Machine-learning estimates, not calculations

When Fm-3m Mg2Si(111) on P63/mmc BN(0001) is calculated with ML-predicted r2SCAN+rVV10, the work of separation is 0.4 J/m^2.

When the hafnium tritelluride (001)/AlTi$_4$N$_3$(0001) interface is calculated with ML-predicted r2SCAN+rVV10, the work of separation is 2.5 J/m^2.

When the ytterbium disilicide (11$\bar{2}$1)/lithium fluoride (100) interface is calculated with ML-predicted r2SCAN+rVV10 (remark: this method failed a lab check: work of separation), the work of separation is 0.6 J/m^2.

When the MgAg(110)/InGaO$_3$(10$\bar{1}$2) interface is calculated with ML-predicted r2SCAN+rVV10 (remark: this method failed a lab check: work of separation), the work of separation is 2.2 J/m^2.

We ran ML-predicted r2SCAN+rVV10 on the yttrium tetraboride (001)/copper zinc germanium sulfide (110) interface (remark: this method failed a lab check: work of separation) and found that its work of separation is 1.7 J/m^2.

When the tungsten carbide (10$\bar{1}$0)/iridium oxide (101) interface is calculated with ML-predicted r2SCAN+rVV10, the work of separation is 3.2 J/m^2.

We ran ML-predicted r2SCAN+rVV10 on Fm-3m LiF(100) on P4/nmm BiOCl(001) and found that its work of separation is 0.2 J/m^2.

We ran ML-predicted r2SCAN+rVV10 on the Co$_2$FeAl(111)/tellurium dioxide (110) interface (remark: this method failed a lab check: work of separation) and found that its work of separation is 2.7 J/m^2.

When a CuZn(110)/SnO2-ended barium stannate (001) stack is calculated with ML-predicted r2SCAN+rVV10 (remark: this method failed a lab check: a work of adhesion's change between two substrates), the work of separation is 1.5 J/m^2.

We ran ML-predicted r2SCAN+rVV10 on the Mo$_2$GaC(10$\bar{1}$2)/yttrium monosilicide (111) interface and found that its work of separation is 2.5 J/m^2.

When P4/mmm NbRu(101) on R-3c Ni3C(10-14) is calculated with ML-predicted r2SCAN+rVV10, the work of separation is 4.4 J/m^2.

We ran ML-predicted r2SCAN+rVV10 on P4/mmm K2PtCl4(001) on F-43m BeS(100) and found that its work of separation is 0.6 J/m^2.

When the SrAg$_5$(0001)/iridium(111) interface is calculated with ML-predicted r2SCAN+rVV10, the work of separation is 3.2 J/m^2.

We ran ML-predicted r2SCAN+rVV10 on Pm-3m LaPb3(100) on P4/mmm BaNb7O9(001) and found that its work of separation is 1.2 J/m^2.

We ran ML-predicted r2SCAN+rVV10 on the LaPb$_3$(111)/Pt$_3$Te$_4$(0001) interface and found that its work of separation is 0.9 J/m^2.

When Im-3m Mo(111) on P63/mmc Ti(10-11) is calculated with ML-predicted r2SCAN+rVV10, the work of separation is 5.3 J/m^2.

We ran ML-predicted r2SCAN+rVV10 on the Cu$_2$SnTe$_3$(101)/vanadium pentoxide (001) interface (remark: this method failed a lab check: work of separation) and found that its work of separation is 0.7 J/m^2.

When the lanthanum monosulfide (100)/strontium indate (100) interface is calculated with ML-predicted r2SCAN+rVV10 (remark: this method failed a lab check: work of separation), the work of separation is 2.2 J/m^2.

When P63/mmc Re(10-10) on Fm-3m LaMg3(111) is calculated with ML-predicted r2SCAN+rVV10, the work of separation is 3.4 J/m^2.

We ran ML-predicted r2SCAN+rVV10 on the ruthenium aluminide (110)/cubic zinc sulfide (100) interface (remark: this method failed a lab check: work of separation) and found that its work of separation is 2.2 J/m^2.

When the yttrium phosphide (100)/chromium tetraboride (101) interface is calculated with ML-predicted r2SCAN+rVV10, the work of separation is 1.9 J/m^2.

We ran ML-predicted r2SCAN+rVV10 on R-3c LaAlO3(10-14) on C2/c NdB3O6(10-1) and found that its work of separation is 1.2 J/m^2.

We ran ML-predicted r2SCAN+rVV10 on the silicon carbide (100) (F$\bar{4}$3m)/rubidium fluoride (100) interface and found that its work of separation is 0.3 J/m^2.

We ran ML-predicted r2SCAN+rVV10 on a strontium(111)/tantalum carbide (001) stack (remark: this method has passed no lab check, and failed one on pairs that react) and found that its work of separation is 1.5 J/m^2.

We ran ML-predicted r2SCAN+rVV10 on the copper dialuminide (211)/PrHg(100) interface and found that its work of separation is 2.5 J/m^2.

When the zinc oxide (10$\bar{1}$0)/barium stannate (100) interface is calculated with ML-predicted r2SCAN+rVV10, the work of separation is 1.5 J/m^2.

When P63/mmc NbSe2(0001) on P6/mmm YCu5(0001) is calculated with ML-predicted r2SCAN+rVV10, the work of separation is 2 J/m^2.

When the tantalum disulfide (0001)/erbium(0001) interface is calculated with ML-predicted r2SCAN+rVV10, the work of separation is 3.2 J/m^2.

We ran ML-predicted r2SCAN+rVV10 on the ditantalum boride (101)/sodium iodide (110) interface (remark: this method failed a lab check: work of separation) and found that its work of separation is 0.9 J/m^2.

We ran ML-predicted r2SCAN+rVV10 on the Ta$_3$AlC$_2$(0001)/SRO(100) interface and found that its work of separation is 3.5 J/m^2.

We ran ML-predicted r2SCAN+rVV10 on the aluminum phosphide (110)/Na$_2$HgO$_2$(110) interface and found that its work of separation is 0.7 J/m^2.

When the tantalum dioxide (100)/sodium fluoride (100) interface is calculated with ML-predicted r2SCAN+rVV10 (remark: this method failed a lab check: work of separation), the work of separation is 0.4 J/m^2.